Machine-learning estimates.

## Mo$_{2}$N(101) on top of Si$_{3}$Ge(210) [diamond structure (310)], fit 2
ML-r²SCAN+rVV10 with HSE06 band edges results
remark: this method failed a lab check
Schottky barrier to the conduction band: 0.48 eV

## Fm-3m PtIn2(111) on Pmc21 AlInN2(010) [wurtzite (10-10)]
ML-r²SCAN+rVV10 with HSE06 band edges results
remark: this method failed a lab check
Schottky barrier to the conduction band: 0.90 eV